Every entry in this file is a machine-learned estimate of what the listed functional would return, not a calculated or measured result. Some random noise has been added.

Modelling the nearest-neighbour pair of a single N interstitial and Si substituting for O in Cu2O (Pn-3m) with ML-estimated HSE06, one finds that the pair dissociation energy (energy needed to split the neutral pair into isolated neutral defects) is 2.6 eV.
For Ge (Fd-3m) containing the Zr interstitial attached to the vacancy-dopant cluster Ga2V, we find the ML-estimated HSE06 capture energy (drop in energy on adding one neutral interstitial to the neutral cluster) to be 2.82 eV.
For a defect pair in Ge (Fd-3m) with one Cd atom in place of a host Ge atom next to Au at a site normally held by Ge, the ML-estimated HSE06 neutral-state binding energy is 0.9 eV.
Within ML-estimated HSE06, the binding energy (energy released when two neutral defects form a neutral pair) for the nearest-neighbour pair of the Na_i defect and one Ni atom in place of a host Ge atom in germanium comes to 1.1 eV.
With exchange and correlation described by ML-estimated r2SCAN, the segregation energy (dopant energy at the best interface site minus that inside the semiconductor) for an interstitial Pt atom at the boundary between Ge(001) and a film of amorphous Lu0.8Nb0.2O1.7 (remark: an idealized interface; a learned potential made the glass) is -0.36 eV.
[ML-estimated r2SCAN] The relaxed work of separation for Au(001) on LiTaO3(10-10) (lithium niobate structure) with 2.8e14 atoms/cm² of O between them (remark: not checked against measurements) is 0.7 J/m².
ML-estimated r2SCAN+rVV10 puts the relaxed work of separation (cost per unit area of detaching the film, with the impurity on the more favourable face) for the Ga(010)/bixbyite-type Y2O3(110) stack with Mn at 3.8 atoms per nm² between the layers (remark: this method failed a lab check: a work of adhesion's change between two substrates) at about 1.36 J/m².
With exchange and correlation described by ML-estimated r2SCAN, the dopant segregation energy (best interface site relative to the semiconductor interior, negative if the interface is preferred) for Ga on a host lattice site located at the Si(001)/ScPt3 (relaxed from COD 1523300) boundary (remark: an idealized interface) is -1.12 eV.
Note that the ML-estimated HSE06 neutral binding energy (referenced to the two isolated neutral defects, positive if pairing is favoured) for Au at an interstitial site and a single Pd atom replacing Hf in adjacent positions in the polar orthorhombic HfO2 lattice is 3.34 eV.
For reference, the ML-estimated r2SCAN+rVV10 work of separation (relaxed, with the impurity staying on whichever surface gives the lower energy) for Pd(001) bonded to tugarinovite-type MoO2(100) with S at 2.4 atoms per nm² in between (remark: this method has passed no lab check, and failed one on pairs that react) is 1.2 J/m².
The segregation energy (negative when the best interface site is more stable than a site inside the semiconductor) obtained with ML-estimated r2SCAN for an interface between amorphous B0.9Hf0.1O1.55 and Si(001) containing the Mn interstitial (remark: an idealized interface; a learned potential made the glass) is about -0.1 eV.
The ML-estimated r2SCAN+rVV10 functional places the relaxed work of separation (impurity left on the energetically preferred surface) for a film of Re(0001) on tetragonal zirconia-type HfO2(101) with an amount of O equivalent to 0.71 ML at the interface (remark: this method failed a lab check: a work of adhesion's change between two substrates) at 1.2 J/m2.
For a pair of adjacent defects in HfO2 (P21/c) comprising interstitial Ru and the As_Hf substitutional defect (remark: all defects neutral), the ML-estimated HSE06 defect-pair binding energy is 2.44 eV.
With exchange and correlation described by ML-estimated r2SCAN+rVV10, the relaxed separation energy per unit area for the Ru(0001)-on-Zr-ended aluminium diboride-type ZrB2(0001) interface carrying 6.4e14 P atoms per square centimetre (remark: this method has passed no lab check, and failed one on pairs that react) is 3.7 J/m².
